Estimates from a network trained on simulations for materials that may not exist (not calculations).

## RbAgTc2O8 (space group C2/m)
ML-r2SCAN + spin-orbit coupling results
magnitude of the conduction-band spin splitting: 0.0 meV

## C4H6O2N4 (space group P-62c)
ML-r2SCAN results
r²SCAN bandgap excluding SOC: 4.14 eV

## CaYGeZn (space group P4mm)
ML-r2SCAN results
C33: 93 GPa

## Zn3MnFe8S16 (space group No. 115), 300 K
ML-r2SCAN+U results
50% quantile of the κ_L-weighted phonon frequency distribution: 43.5 cm^-1

## Ca3In2Pt6Rh (space group P6222)
ML-r2SCAN results
Young's modulus: 130 GPa

## BaCo2Al9 (space group P6/mmm)
ML-r2SCAN results
interband contribution to ε_2 at 0.75 eV: 8.2

## Zr16TaNb3Se2 (space group I-4m2)
ML-r2SCAN results
cohesive energy per atom: 5.82 eV/atom

## ordered Ta2Ge0.5Sn0.5C (space group No. 187)
ML-r2SCAN results
real part of the dielectric constant at a wavelength of 633 nm: -1.4